# ML estimates for possibly hypothetical materials (not first-principles results)

With ML-r2SCAN meta-GGA, we obtain for Bi₃Cu on a-ZrO₂ (remark: a learned potential made the glass) a W_sep (unrelaxed) of 0.17 J m-2.

With ML-r2SCAN meta-GGA, we obtain for Sb₃Be on a-ZrO₂, with 7 O/nm² at the interface (remark: a learned potential made the glass) a W_sep (unrelaxed) of 3.25 J m-2.

With ML-r2SCAN meta-GGA, we obtain for crystalline PdW on amorphous Al2O3 (remark: a learned potential made the glass) a W_sep (unrelaxed) of 2.04 J m-2.

Calculations on Ir₃Co on a-ZrO₂, with 7 O/nm² at the interface with ML-r2SCAN meta-GGA (remark: a learned potential made the glass) yield a W_sep (unrelaxed) of 2.07 J m-2.

With ML-r2SCAN meta-GGA, we obtain for largely disordered V₃Ga on a-ZrO₂, with 2 O/nm² at the interface (remark: a learned potential made the glass) a W_sep (unrelaxed) of 3.49 J m-2.

With ML-r2SCAN meta-GGA, we obtain for crystalline Ag3Ta on amorphous Al2O3 (remark: a learned potential made the glass) a W_sep (unrelaxed) of 1.50 J m-2.

Calculations on largely disordered Y₃Ga on a-ZrO₂ with ML-r2SCAN meta-GGA (remark: a learned potential made the glass) yield a W_sep (unrelaxed) of 4.77 J m-2.

With ML-r2SCAN meta-GGA, we obtain for Ru3Ca on amorphous SiO2 (remark: a learned potential made the glass) a W_sep (unrelaxed) of 1.84 J m-2.

Calculations on W₃Zr on a-ZrO₂ with ML-r2SCAN meta-GGA (remark: a learned potential made the glass) yield a W_sep (unrelaxed) of 3.57 J m-2.

With ML-r2SCAN meta-GGA, we obtain for largely disordered Sc₃Os on a-ZrO₂, with 2 O/nm² at the interface (remark: a learned potential made the glass) a W_sep (unrelaxed) of 5.02 J m-2.

With ML-r2SCAN meta-GGA, we obtain for W₃Lu on a-HfSiO₄ (remark: a learned potential made the glass) a W_sep (unrelaxed) of 2.37 J m-2.

With ML-r2SCAN meta-GGA, we obtain for crystalline LaMoN₂ on a-HfO₂, with 4.5 O/nm² at the interface (remark: a learned potential made the glass) a W_sep (unrelaxed) of 3.84 J m-2.

With ML-r2SCAN meta-GGA, we obtain for Sb₃Mo on a-HfO₂ (remark: a learned potential made the glass) a W_sep (unrelaxed) of 0.29 J m-2.

Calculations on largely disordered Tl₃Ti on a-HfO₂ with ML-r2SCAN meta-GGA (remark: a learned potential made the glass) yield a W_sep (unrelaxed) of 1.29 J m-2.

With ML-r2SCAN meta-GGA, we obtain for crystalline Nb3TiN4 on amorphous HfSiO4 (remark: a learned potential made the glass) a W_sep (unrelaxed) of 1.07 J m-2.

Calculations on Si₃Zn on a-HfO₂ with ML-r2SCAN meta-GGA (remark: a learned potential made the glass) yield a W_sep (unrelaxed) of 1.94 J m-2.

Calculations on Pd₃Ti on a-HfO₂ with ML-r2SCAN meta-GGA (remark: a learned potential made the glass) yield a W_sep (unrelaxed) of 1.95 J m-2.

Calculations on Mo₃Sn on a-Al₂O₃, with 7 O/nm² at the interface with ML-r2SCAN meta-GGA (remark: a learned potential made the glass) yield a W_sep (unrelaxed) of 1.76 J m-2.

With ML-r2SCAN meta-GGA, we obtain for crystalline W₃Zn on a-HfSiO₄ (remark: a learned potential made the glass) a W_sep (unrelaxed) of 1.82 J m-2.

With ML-r2SCAN meta-GGA, we obtain for Pt3Si on amorphous SiO2 (remark: a learned potential made the glass) a W_sep (unrelaxed) of 0.35 J m-2.

With ML-r2SCAN meta-GGA, we obtain for crystalline TaZrC₂ on a-Al₂O₃, with 2 O/nm² at the interface (remark: a learned potential made the glass) a W_sep (unrelaxed) of 3.09 J m-2.

With ML-r2SCAN meta-GGA, we obtain for Au₃Ta on a-SiO₂ (remark: a learned potential made the glass) a W_sep (unrelaxed) of 0.12 J m-2.

Calculations on CaSr on amorphous HfSiO4 with ML-r2SCAN meta-GGA (remark: a learned potential made the glass) yield a W_sep (unrelaxed) of 2.71 J m-2.

Calculations on MgIr on a-HfSiO₄, with 4.5 O/nm² at the interface with ML-r2SCAN meta-GGA (remark: a learned potential made the glass) yield a W_sep (unrelaxed) of 2.39 J m-2.

Calculations on largely disordered AlHf on a-HfSiO₄ with ML-r2SCAN meta-GGA (remark: a learned potential made the glass) yield a W_sep (unrelaxed) of 2.42 J m-2.

Calculations on VZr on a-ZrO₂ with ML-r2SCAN meta-GGA (remark: a learned potential made the glass) yield a W_sep (unrelaxed) of 4.23 J m-2.

With ML-r2SCAN meta-GGA, we obtain for PdRu on amorphous HfO2 (remark: a learned potential made the glass) a W_sep (unrelaxed) of 1.35 J m-2.

With ML-r2SCAN meta-GGA, we obtain for crystalline AgHf on a-HfO₂ (remark: a learned potential made the glass) a W_sep (unrelaxed) of 3.04 J m-2.

With ML-r2SCAN meta-GGA, we obtain for Be₃Y on a-HfSiO₄ (remark: a learned potential made the glass) a W_sep (unrelaxed) of 2.50 J m-2.

With ML-r2SCAN meta-GGA, we obtain for crystalline HfIr on a-Al₂O₃ (remark: a learned potential made the glass) a W_sep (unrelaxed) of 3.76 J m-2.

Calculations on crystalline Ti₃MoC₄ on a-Al₂O₃, with 2 O/nm² at the interface with ML-r2SCAN meta-GGA (remark: a learned potential made the glass) yield a W_sep (unrelaxed) of 2.50 J m-2.

Calculations on WRu on a-ZrO₂, with 2 O/nm² at the interface with ML-r2SCAN meta-GGA (remark: a learned potential made the glass) yield a W_sep (unrelaxed) of 3.00 J m-2.